Estimates from a network trained on simulations for real and hypothetical materials.

Calculations on Ba4PtAl3 in Pmm2 with ML-r2SCAN yield a stiffness matrix element C$_{44}$ of 10 GPa. With ML-r2SCAN, we obtain for Al$_6$NiO$_{12}$Ti in R$\bar{3}$ an energy distance to the next-lowest conduction band with the same spin orientation of 0.0 eV. With ML-r2SCAN+rVV10 shifted to the HSE06 gap, we obtain for Ge$_5$K$_6$ in C2/m an estimated optical absorption onset relative to E$_g$ of 0.16 eV. With ML-r2SCAN, we obtain for the (01-11) surface of Ag2InAlO4 in P-3m1 an estimated E$_g$,surf of 1.0 eV. With ML-r2SCAN, we obtain for Ca$_5$O$_{12}$Ti$_2$ in I$\bar{4}$m2 a bulk modulus (K) of 108 GPa. With ML-r2SCAN+rVV10, we obtain for Cl$_6$LiRbTe in P312 a ΔE to next CB of 0.1 eV. With ML-r2SCAN with HSE06 band edges, we obtain for the point defect V_Ge in AgLa3GeS7 in P63 (in the growth that favours it most) (remark: further charges may be stable) a formation energy at the VBM for charge state -1 of 4.0 eV. With ML-r2SCAN, we obtain for C24H14O4 in P-1 an isochoric specific heat capacity (298 K) of 1.0 J/(g K).